compound; space group; case; method; result
orthorhombic Sc6Al3CoPd6S2; Cmmm, orthorhombic; -; ML-r²SCAN; θ_CW 70 K
orthorhombic Bi2Ga3S7; Cmc2_1, orthorhombic; at a temperature of 300 K; ML-r²SCAN+rVV10; ω at 90% κ_ph accumulation 96 cm^-1